| Compound | Method | Remark | CBM of the second layer relative to the first layer [eV] |
|---|---|---|---|
| junction between NaSbO₃ and Sr₀.₅Pb₀.₅HfO₃, pseudomorphic on SrTiO₃(001) | an ML model of a dielectric-dependent hybrid with spin–orbit coupling | this method failed a lab check | 2.3 |